Estimates, from a fitted model

compound | ML-estimated index of refraction
CsCl$_{0.93}$Br$_{0.07}$ 1.64
Na$_{1.98}$Li$_{0.02}$SO$_{4}$ 1.47
SeF$_{4}$ 1.49
orthorhombic RbFeI$_{3}$ (Pnma, #62) 2.03
MnH4I2O2 1.84
ReBr$_{4}$ 2.49
Ba2La0.77Mn0.23MoO6 2.19
TlMnCl$_{3}$ 1.91
CoC$_{4}$F$_{6}$ 1.44
AuHO$_{2}$ 2.30
hexagonal Mg$_{2}$SiC$_{0.8}$N$_{0.2}$ (P6$_{3}$/mmc, #194) 3.11
Ca$_{3}$F$_{8}$Sn 1.54
Ca$_{0.16}$Pb$_{1.84}$CCl$_{2}$O$_{3}$ 2.08
SmAgSe$_{2}$ 2.95
CaFe$_{2}$C$_{2}$O$_{8}$ 1.94
CsSbCl$_{6}$ 1.72
Sr2CaV4H6O16 1.84
Rb$_{2}$Ca$_{2}$Cr$_{3}$O$_{12}$ 1.81
Nd$_{4}$HfZr$_{3}$Si$_{3}$O$_{20}$ 1.95
KAlSiSe$_{4}$ 2.18
Cu$_{0.86}$Zn$_{0.14}$O 2.59
Na$_{8}$SeN$_{2}$ 2.17
Cs$_{2}$H$_{2}$PtC$_{4}$N$_{4}$S 1.75
TePI3F6 (P21/c) 1.85